Surrogate-model predictions

compound & symmetry & system & theory & result \\
\hline
rhombohedral perovskite lanthanum aluminate & - & Ta_La-Zr_La complex & ML-predicted HSE06 & Eb (positive = bound) for neutral defects 0.32 eV \\
baddeleyite (zirconia) & - & Cl_O-Nb_Zr complex & ML-HSE06 & Eb (positive = bound) for (Cl_O–Nb_Zr)[+] formed from Cl_O[+] + Nb_Zr[0] 0.29 eV \\
monoclinic HZO & Pc & Mn_Hf-N_O complex, ordered arrangement of the alloy atoms & estimated HSE06 & Eb (positive = bound) for (Mn_Hf–N_O)[4+] formed from Mn_Hf[0] + N_O[4+] 1.72 eV \\
4H-SiC & P63mc & Pd on Si's site next to S on C's site & ML-predicted HSE06 & Eb (positive = bound) for (Pd_Si–S_C)[2+] formed from Pd_Si[0] + S_C[2+] 0.71 eV \\
alpha-Al2O3 & R-3c & F on O's site next to interstitial K & ML-HSE06 & Eb (positive = bound) for (F_O–Kᵢ)[2+] formed from F_O[+] + Kᵢ[+] -0.34 eV \\
quartz-type germanium dioxide & - & Al_Ge-Be_Ge complex & ML-predicted HSE06 & Eb (positive = bound) for Fermi level in the middle of the gap 0.24 eV \\
diamond cubic silicon & Fd3̄m & Co_Si-P_Si complex & estimated HSE06 & Eb (positive = bound) for Fermi level at the valence band maximum 0.13 eV \\
diamond-cubic Ge & Fd-3m & Ga on Ge's site next to interstitial Cl & ML-predicted HSE06 & Eb (positive = bound) for neutral defects 1.32 eV \\
zinc-blende indium phosphide & F4̄3m & S_P-Crᵢ complex & ML-predicted HSE06 & Eb (positive = bound) for (S_P–Crᵢ)[3+] formed from S_P[+] + Crᵢ[2+] -0.78 eV \\
monoclinic HfO2 & P21/c & interstitial Be next to interstitial Cr & ML-HSE06 & Eb (positive = bound) for (Beᵢ–Crᵢ)[2+] formed from Beᵢ[2+] + Crᵢ[0] 0.49 eV \\
rutile tin dioxide & P4₂/mnm & Si_Sn-Fᵢ complex & ML-predicted HSE06 & Eb (positive = bound) for Fermi level at the valence band maximum 0.46 eV \\
sphalerite zinc selenide & - & Y_Zn-V_Zn complex & estimated HSE06 & Eb (positive = bound) for (Y_Zn–V_Zn)[0] formed from Y_Zn[+] + V_Zn[-] 0.68 eV \\